Cs2CaCrF6 [I4/mmm]
functional: ML-HSE06
estimated band gap: 4.00 eV

BeGe2P2 [P-4m2]
functional: ML-HSE06
estimated band gap: 0.84 eV

TiBa4Ru3O12 [P2_1/c]
functional: ML-HSE06
estimated band gap: 1.28 eV

Cs3WF7 [P4/mbm]
functional: ML-GW (G₀W₀@r²SCAN)
estimated band gap: 3.90 eV

B10H9Cl2N3Mn [P-1]
functional: ML-HSE06
estimated band gap: 4.21 eV

Au2FeSnO4 [P4mm]
functional: ML-HSE06
estimated band gap: 0.28 eV

BaZnB2O5 [C2]
functional: ML-DD-RSH-CAM with spin-orbit coupling
estimated band gap: 7.91 eV

C6H4Cl3N [P21]
functional: ML-G0W0 with spin-orbit coupling
estimated band gap: 6.00 eV

Li2Ta4Ge2O15 [R3]
functional: ML-G0W0 with spin-orbit coupling
estimated band gap: 5.62 eV

SrCaIn2Br6 [R3]
functional: ML-HSE06
estimated band gap: 4.09 eV

BaCaAuAs [Cmcm]
functional: ML-HSE06
estimated band gap: 0.36 eV

Ga2SiO3 [P2_1]
functional: ML-HSE06
estimated band gap: 0.13 eV

RbNaPbF6 [P-31c]
functional: ML-HSE06
estimated band gap: 5.86 eV

Sc3InMo7O20 [P1]
functional: ML-HSE06
estimated band gap: 1.62 eV

CaZnWO5 [R3]
functional: ML-GW (G₀W₀@r²SCAN)
estimated band gap: 4.79 eV

RbB2F7 [C2]
functional: ML-HSE06
estimated band gap: 10.10 eV